These calculated values have been blurred a little, so none is exact

approximate HSE06 gives one Ca atom in place of a host Al atom in the first coordination shell of N substituting for O in α-Al2O3 [R-3c] a binding energy of the complex formed via Ca_Al(-1) + N_O(0) → Ca_Al–N_O(-1) of 0.15 eV.
approximate HSE06 predicts that a C interstitial beside substitutional Si on the C sublattice in 4H-SiC (remark: Si_C–C_i(+2) has rearranged away from the named sites) has a +2/0 thermodynamic level (from VBM) of 1.33 eV.